Machine-learning estimates for possibly hypothetical materials (not simulated directly):

At the ML-r2SCAN meta-GGA level, ordered LiAs0.5P0.5 (space group P2_1/c) (temperature: 300) shows a mean lattice thermal conductivity with one isotope of each element at 300 K by the Boltzmann equation in r2SCAN of 2.11 W/(m K).
At the ML-r2SCAN meta-GGA level, RbCuNO (space group P-43n) (remark: without LO-TO splitting) shows a top optical phonon of 1398 cm-1.